These notes report only estimates from a machine-learned model of what the named methods would give, not calculations or measurements. Some random noise has been added.

Within ML-hybrid DFT (HSE06), the binding energy Eb (neutral pair from neutral constituents, energy cost of separating the pair) for a defect pair of a Se substitutional on O and a C substitutional on O in corundum (aluminum(III) oxide) comes to 1.7 eV.
System: As on O's site next to Br on O's site in anatase TiO2 (I41/amd); functional: ML-hybrid DFT (HSE06); binding energy (positive if they attract) (between neutral defects): 3.0 eV.
Density functional theory with ML-hybrid DFT (HSE06) puts the association energy (> 0 is attractive) for neutral defects for the complex formed by arsenic incorporated on the oxygen sublattice and an interstitial silver atom in hafnon (hafnium(IV) silicate) at 4.9 eV.
Within ML-hybrid DFT (HSE06), the binding energy (cost of moving the two defects far apart, all species neutral) for the tellurium-on-S substitution and phosphorus occupying one W site side by side in 1L WS2 comes to 0.9 eV.
Density functional theory with ML-hybrid DFT (HSE06) puts the pairing energy (neutral pair from neutral constituents, > 0 is attractive) for the chromium–molybdenum complex (Cr_La–Moᵢ) in hexagonal lanthanum sesquioxide at about 3.6 eV.
ML-hybrid DFT (HSE06) binding energy (positive if they attract) (between neutral defects) for O on Sb's site next to interstitial Cr in zinc-blende GaSb (F-43m): about 2.53 eV.
Question: For a single gold adatom and one gold atom adsorbed on the sheet in adjacent positions in the 1L MoTe2 lattice, what is the neutral-pair binding energy (positive when the pair is more stable than its separate neutral parts) in ML-hybrid DFT (HSE06)? Answer: 1.73 eV.
With the ML-hybrid DFT (HSE06) functional, the pair binding energy for neutral defects (positive means attraction) for Ta in an interstitial position neighboring an Y-on-Sn substitution in tetragonal SnO works out to 0.50 eV.
This section concerns interstitial Cr next to interstitial Zr in α-Al2O3 (R-3c), whose binding energy of the complex for neutral pair from neutral constituents (isolated defects minus complex) in ML-hybrid DFT (HSE06) is 0.6 eV.
Checked the ML-hybrid DFT (HSE06) binding energy (positive if they attract) (between neutral defects) for a vacancy of La next to Zr on La's site in rhombohedral LaAlO3 (R-3c) and got 3.87 eV.
At the ML-hybrid DFT (HSE06) level, the complex binding energy for neutral defects (> 0 is attractive) for the Nb–Te complex (Nb(i)–Te(O)) in rutile SnO2 is about -0.2 eV.
Method: ML-hybrid DFT (HSE06); property: binding energy (positive means attraction) for neutral defects; structure: a vacancy of N next to Zn on B's site in h-BN (P63/mmc); value: 6.2 eV.
The complex binding energy for neutral pair from neutral constituents (energy released on pairing) obtained with ML-hybrid DFT (HSE06) for Re on Al's site next to interstitial Zn in theta-Al2O3 (C2/m) is about 0.5 eV.
